ML estimates for materials that may not exist (not first-principles results).

formula; symmetry; theory; ΔE(VB1–VB2) [eV]
FrYP2S7; C2; ML-r2SCAN+rVV10; 0.151
LiCaP; Pnma; ML-r²SCAN; 0.026
Cu6As18C3Cl3F5; P1; ML-r2SCAN+rVV10; 0.029
Mg4TeSe2S; P-4m2; ML-r2SCAN+rVV10; 0.054